Estimated by a model fitted to DFT

Within surrogate r²SCAN+rVV10, cubic ZrRh3(100) on top of hexagonal InGaO3(0001) (remark: this method failed a lab check: work of separation) is found to have a work of separation (WoS) of 2.36 J m⁻². Within surrogate r²SCAN+rVV10, orthorhombic SiS2(010) on top of orthorhombic BaTiO3(100) is found to have a work of separation (WoS) of 0.39 J m⁻². hexagonal ZrNi3(10-10) on top of orthorhombic AgCuS(100) was studied in surrogate r²SCAN+rVV10 (remark: this method failed a lab check: work of separation), where its work of separation (WoS) equals 2.47 J m⁻². R-3 Y6WO12(10-11) on Fm-3m Mg2Sn(111) was studied in surrogate r²SCAN+rVV10, where its work of separation (WoS) equals 1.55 J m⁻².